Surrogate-model predictions

estimated r2SCAN+rVV10 predicts that fcc cobalt(111) on top of cubic thallium hexachloroplatinate (111) (remark: this method failed a lab check: work of separation) has a work of separation of 1.35 J/m². estimated r2SCAN+rVV10 gives bcc cesium(100) on top of orthorhombic barium metaplumbate (121) (remark: this method failed a lab check: work of separation) a work of separation of 1.59 J/m². estimated r2SCAN+rVV10 predicts that P4/mmm FePt(001) on F-43m ZnSe(110) (remark: this method failed a lab check: work of separation) has a work of separation of 1.85 J/m². estimated r2SCAN+rVV10 gives δ-NbN(100) on top of tetragonal Cu2CdSiTe4(103) (remark: this method failed a lab check: work of separation) a work of separation of 1.02 J/m². estimated r2SCAN+rVV10 gives trigonal Sb2Te(0001) on top of A15 Nb3Au(100) a work of separation of 2.28 J/m². estimated r2SCAN+rVV10 predicts that tetragonal SrGa4(112) on top of tetragonal trinickel phosphide (100) has a work of separation of 2.49 J/m². estimated r2SCAN+rVV10 gives hexagonal titanium diboride (0001) on top of ilmenite-type calcium stannate (01-12) (remark: this method failed a lab check: work of separation) a work of separation of 3.14 J/m². estimated r2SCAN+rVV10 gives trigonal tantalum hemicarbide (01-11) on top of rhombohedral antimony triiodide (01-12) (remark: this method failed a lab check: work of separation) a work of separation of 1.82 J/m².